Surrogate-model predictions

Crystal  Functional  Remark  W_sep [J/m²]
TiAl (001) (P4/mmm)/Sr3Ti2O7 (001) (I4/mmm) stack  surrogate r2SCAN+rVV10  this method failed a lab check: work of separation  1.88
Pm-3m RuAl(110) on P4/mbm Nb3B2(100)  surrogate r2SCAN+rVV10  -  4.85
TiAl (110) (P4/mmm)/LaRu2 (100) (Fd-3m) stack  surrogate r2SCAN+rVV10  -  3.61
Fm-3m YSe(100) on P6/mmm YSi2(11-20)  surrogate r2SCAN+rVV10  -  1.33
AgAlS2 (103) (I-42d)/CuCrO2 (11-20) (R-3m) stack  surrogate r2SCAN+rVV10  -  1.8
MgO2H2 (0001) (P-3m1)/MoO3 (100) (Pnma) stack  surrogate r2SCAN+rVV10  -  0.43
Fm-3m TiN(100) on P4/mmm TaRu(110)  surrogate r2SCAN+rVV10  -  3.09
Fe3O4 (100) (Fd-3m)/WC (10-10) (P-6m2) stack  surrogate r2SCAN+rVV10  -  3.15
Nb3B4 (001) (Immm)/Pt (111) (Fm-3m) stack  surrogate r2SCAN+rVV10  -  5.43
YNiBi (110) (F-43m)/ScPdSb (110) (F-43m) stack  surrogate r2SCAN+rVV10  -  2.98
film of RuAl (110) on β-silicon nitride-structured Si3N4 (0001)  surrogate r2SCAN+rVV10  this method failed its lab check  2.54
Mn2Au (001) (I4/mmm)/Ta3Al2C (100) (P4132) stack  surrogate r2SCAN+rVV10  -  3.96
Sr2Nb5O9 (001) (P4/mmm)/Ag2O (100) (Pn-3m) stack  surrogate r2SCAN+rVV10  this method failed a lab check: work of separation  2.56
Ir (110) (Fm-3m)/MgPd (100) (Pm-3m) stack  surrogate r2SCAN+rVV10  -  3.83
NbIr3 (110) (Pm-3m)/BaMoO4 (001) (I41/a) stack  surrogate r2SCAN+rVV10  this method failed a lab check: work of separation  1.32
MgCu2 (111) (Fd-3m)/V (110) (Im-3m) stack  surrogate r2SCAN+rVV10  -  4.02